ML estimates for materials that may not exist (not calculations).

Calculations on the β-(In₀.₁₂₅Ga₀.₈₇₅)₂O₃/β-AlGaO₃ interface, strained to β-Al₀.₇₅Ga₁.₂₅O₃ (001) with an ML model of a dielectric-dependent hybrid+SOC (remark: this method failed a lab check) yield a valence band step from β-AlGaO₃ to β-In₀.₂₅Ga₁.₇₅O₃ of 0.18 eV.